## BaTiO3/Ca0.5Ba0.5TiO3 heterostructure on SrSn0.5Ti0.5O3(001)
an ML model of a dielectric-dependent hybrid with spin–orbit coupling results
remark: this method failed a lab check
VBO (first layer relative to the second layer): 0.1 eV

## BiSc0.5Al0.5O3/KSbO3 heterostructure on LaScO3(001)
an ML model of a dielectric-dependent hybrid with spin–orbit coupling results
remark: this method failed a lab check
VBO (first layer relative to the second layer): 0.8 eV

## SrSnO3/LaY0.5Al0.5O3 heterostructure on Ba0.5Pb0.5Zr0.5Ge0.5O3(001)
an ML model of a dielectric-dependent hybrid with spin–orbit coupling results
remark: this method failed a lab check
VBO (first layer relative to the second layer): -0.7 eV

## AgTaO3/LaSc0.75Al0.25O3 heterostructure on NaTaO3(001)
an ML model of a dielectric-dependent hybrid with spin–orbit coupling results
remark: this method failed a lab check
VBO (first layer relative to the second layer): 0.7 eV

## β-In0.5Ga1.5O3/β-Al0.25In0.25Ga1.5O3 on β-In0.25Ga1.75O3(001)
an ML model of a dielectric-dependent hybrid with spin–orbit coupling results
remark: this method failed a lab check
VBO (first layer relative to the second layer): 0.0 eV

## BaZrO3/KTaO3 heterostructure on BaSnO3(001)
an ML model of a dielectric-dependent hybrid with spin–orbit coupling results
remark: this method failed a lab check
VBO (first layer relative to the second layer): -0.4 eV

## β-Al0.5In0.25Ga1.25O3/β-Al1.5In0.25Ga0.25O3 heterostructure on β-Ga2O3(010)
an ML model of a dielectric-dependent hybrid with spin–orbit coupling results
remark: this method failed a lab check
VBO (first layer relative to the second layer): 0.3 eV

## KTaO3/SrTi0.75Sn0.25O3 heterostructure on BaHf0.25Ti0.75O3(001)
an ML model of a dielectric-dependent hybrid with spin–orbit coupling results
remark: this method failed a lab check
VBO (first layer relative to the second layer): -0.1 eV

## LaLu0.25Al0.75O3/CaSnO3 heterostructure on SrHfO3(001)
an ML model of a dielectric-dependent hybrid with spin–orbit coupling results
remark: this method failed a lab check
VBO (first layer relative to the second layer): 0.9 eV

## Sr0.5Ba0.5HfO3/SrHf0.75Zr0.25O3 heterostructure on LaYO3(001)
an ML model of a dielectric-dependent hybrid with spin–orbit coupling results
remark: this method failed a lab check
VBO (first layer relative to the second layer): 0.0 eV

## β-Al1.25Ga0.75O3/β-Ga2O3 on β-AlGaO3(001)
an ML model of a dielectric-dependent hybrid with spin–orbit coupling results
remark: this method failed a lab check
VBO (first layer relative to the second layer): -0.2 eV

## Pb0.5Ca0.5TiO3/BaTi0.5Zr0.5O3 heterostructure on LSAT(001)
an ML model of a dielectric-dependent hybrid with spin–orbit coupling results
remark: this method failed a lab check
VBO (first layer relative to the second layer): 1.5 eV